P21/m Bi2In4S9(100) on Pm-3m Ca3PN(110)
functional: ML-r²SCAN+rVV10
remark: this method failed a lab check
work of separation per unit area: 1.1 J/m2

ScF3(110) [Pm-3m] on NdGa2(10-11) [P6/mmm], coincidence cell 2
functional: ML-r²SCAN+rVV10
remark: this method failed a lab check
work of separation per unit area: 1.1 J/m2

HfO2(100) [P42/nmc] on ScAl3(100) [Pm-3m]
functional: ML-r²SCAN+rVV10
remark: this method failed a lab check
work of separation per unit area: 1.7 J/m2

Fm-3m Au(110) on P4/mmm SrNb4O6(001)
functional: ML-r²SCAN+rVV10
remark: this method failed a lab check
work of separation per unit area: 1.6 J/m2

P42/mnm CoGa3(001) on R3m CsGeI3(11-20)
functional: ML-r²SCAN+rVV10
remark: this method failed a lab check
work of separation per unit area: 0.7 J/m2

NbAs(101) [I41md] on InS(010) [Pnnm]
functional: ML-r²SCAN+rVV10
remark: this method failed a lab check
work of separation per unit area: 1.9 J/m2

V2AlC(0001) [P63/mmc] on Er2O2Se(01-11) [P-3m1]
functional: ML-r²SCAN+rVV10
remark: this method failed a lab check
work of separation per unit area: 1.9 J/m2

HfSe3(001) [P21/m] on Mg2PN3(100) [Cmc21]
functional: ML-r²SCAN+rVV10
remark: this method failed a lab check
work of separation per unit area: 0.5 J/m2

ZnTe(110) [F-43m] on MgF2(100) [P42/mnm]
functional: ML-r²SCAN+rVV10
remark: this method failed a lab check
work of separation per unit area: 0.2 J/m2

LuMg(111) [Pm-3m] on CaF2(111) [Fm-3m]
functional: ML-r²SCAN+rVV10
remark: this method failed a lab check
work of separation per unit area: 0.7 J/m2

P4/mmm TaRu(101) on Fm-3m Al(111), fit 2
functional: ML-r²SCAN+rVV10
remark: this method failed a lab check
work of separation per unit area: 3.7 J/m2

LaP(100) [Fm-3m] on InP(110) [F-43m]
functional: ML-r²SCAN+rVV10
remark: this method failed a lab check
work of separation per unit area: 0.7 J/m2

Na(110) [Im-3m] on Ba3As2O8(01-12) [R-3m]
functional: ML-r²SCAN+rVV10
remark: this method failed a lab check
work of separation per unit area: 0.5 J/m2

Na(110) [Im-3m] on LaTaO4(001) [P21/c]
functional: ML-r²SCAN+rVV10
remark: this method failed a lab check
work of separation per unit area: 0.8 J/m2

Ti2AlC(0001) [P63/mmc] on In2Ge2O7(010) [C2/m]
functional: ML-r²SCAN+rVV10
remark: this method failed a lab check
work of separation per unit area: 4.2 J/m2

Mo5Ge3(110) [I4/mcm] on AgCd2GaS4(100) [Pmn21]
functional: ML-r²SCAN+rVV10
remark: this method failed a lab check
work of separation per unit area: 1.8 J/m2

V3Sb(100) [Pm-3n] on NbAs(001) [I41md], coincidence cell 2
functional: ML-r²SCAN+rVV10
remark: this method failed a lab check
work of separation per unit area: 4.3 J/m2

NaI(110) [Fm-3m] on TaAs(001) [I41md], coincidence cell 3
functional: ML-r²SCAN+rVV10
remark: this method failed a lab check
work of separation per unit area: 1.2 J/m2

P63mc CdS(0001)A on P-4m2 InGaP2(100) [zincblende (110)]
functional: ML-r²SCAN+rVV10
remark: this method failed a lab check
work of separation per unit area: 0.8 J/m2

Pm-3m Ni3Si(100) on R-3m PtCoO2(01-12)
functional: ML-r²SCAN+rVV10
remark: this method failed a lab check
work of separation per unit area: 3.2 J/m2

AlN(10-10) [P63mc] on ZrSi(010) [Cmcm]
functional: ML-r²SCAN+rVV10
remark: this method failed a lab check
work of separation per unit area: 2.0 J/m2

As(0001) [R-3m] on GeSe(001) [Pnma]
functional: ML-r²SCAN+rVV10
remark: this method failed a lab check
work of separation per unit area: 0.3 J/m2

Ir3Ge7(110) [Im-3m] on PdSb2(110) [Pa-3]
functional: ML-r²SCAN+rVV10
remark: this method failed a lab check
work of separation per unit area: 1.9 J/m2

CuInS2(110) [I-42d] on Sn5S4(001) [P21/c]
functional: ML-r²SCAN+rVV10
remark: this method failed a lab check
work of separation per unit area: 0.5 J/m2

TiSi2(010) [Cmcm] on KBr(100) [Fm-3m]
functional: ML-r²SCAN+rVV10
remark: this method failed a lab check
work of separation per unit area: 0.4 J/m2

I-4 Ni3P(110) on Fd-3m C(111), fit 4
functional: ML-r²SCAN+rVV10
remark: this method failed a lab check
work of separation per unit area: 4.4 J/m2

Nb3Te(110) [Pm-3n] on Cs2TeCl6(100) [Fm-3m], coincidence cell 3
functional: ML-r²SCAN+rVV10
remark: this method failed a lab check
work of separation per unit area: 1.2 J/m2

I-42d MgSiAs2(101) on Pm-3m YPt3(110)
functional: ML-r²SCAN+rVV10
remark: this method failed a lab check
work of separation per unit area: 2.9 J/m2

KBr(100) [Fm-3m] on Si(111) [Fd-3m], coincidence cell 2
functional: ML-r²SCAN+rVV10
remark: this method failed a lab check
work of separation per unit area: 0.5 J/m2

Sn(101) [I41/amd] on Cu2SiS3(010) [Cc]
functional: ML-r²SCAN+rVV10
remark: this method failed a lab check
work of separation per unit area: 0.7 J/m2

SrSn2As2(0001) [R-3m] on TiSi(110) [Pnma]
functional: ML-r²SCAN+rVV10
remark: this method failed a lab check
work of separation per unit area: 1.0 J/m2

Ga2O3(100) [C2/m] on Cu2MgSiSe4(010) [Pmn21]
functional: ML-r²SCAN+rVV10
remark: this method failed a lab check
work of separation per unit area: 0.4 J/m2